Surrogate-model predictions

ML-predicted r2SCAN+rVV10 gives the CoAl(110)/VN(001) (rock salt type) interface (remark: this method has passed no lab check, and failed one on pairs that react) an interfacial cleavage energy of 2 J m⁻².
ML-predicted r2SCAN+rVV10 gives P-421m AgYTe2(001) on I4/mmm Sr4As2O(001) a work of separation (WoS) of 0.7 J m⁻².
ML-predicted r2SCAN+rVV10 predicts that Au(100) covered by LuRh2(111) has a work of separation (WoS) of 3.5 J m⁻².
ML-predicted r2SCAN+rVV10 gives ZnO(11-20) covered by Tc(10-11) (remark: this method failed a lab check: work of separation) a work of separation (WoS) of 2.4 J m⁻².
ML-predicted r2SCAN+rVV10 gives I41md NbAs(101) on I-42d CuAlSe2(101) (remark: this method failed a lab check: work of separation) a work of separation (WoS) of 1.7 J m⁻².
ML-predicted r2SCAN+rVV10 gives SrSnO3(001) covered by WSi2(001) (remark: this method failed a lab check: work of separation) a work of separation (WoS) of 2.5 J m⁻².
ML-predicted r2SCAN+rVV10 predicts that Fe(110) covered by Zr5Si3(10-10) has a work of separation (WoS) of 4.3 J m⁻².
ML-predicted r2SCAN+rVV10 predicts that FeAl3Si2(001) covered by TiIr3(100) has a work of separation (WoS) of 5.5 J m⁻².
ML-predicted r2SCAN+rVV10 predicts that ZrTe2(0001) covered by Zr2Se(100) has a work of separation (WoS) of 0.8 J m⁻².
ML-predicted r2SCAN+rVV10 predicts that Na3Sb(0001) covered by BeF2(10-10) has a work of separation (WoS) of 0.7 J m⁻².
ML-predicted r2SCAN+rVV10 gives cubic CdS(100) covered by Cu(100) (remark: this method failed a lab check: work of separation) a work of separation (WoS) of 2 J m⁻².
ML-predicted r2SCAN+rVV10 predicts that the Ag(001)/YAlO3(010) (orthorhombic perovskite type) interface (remark: this method failed a lab check: a work of adhesion's change between two substrates) has an interfacial cleavage energy of 1.4 J m⁻².
ML-predicted r2SCAN+rVV10 predicts that Ru(10-10) covered by TiH2(101) has a work of separation (WoS) of 4.3 J m⁻².
ML-predicted r2SCAN+rVV10 predicts that RuO2(100) covered by Ti2InN(10-10) has a work of separation (WoS) of 2.7 J m⁻².
ML-predicted r2SCAN+rVV10 gives YSe(100) covered by Cu3Au(100) a work of separation (WoS) of 1.7 J m⁻².
ML-predicted r2SCAN+rVV10 gives Pt5Se4(001) covered by PdSb2(100) a work of separation (WoS) of 1 J m⁻².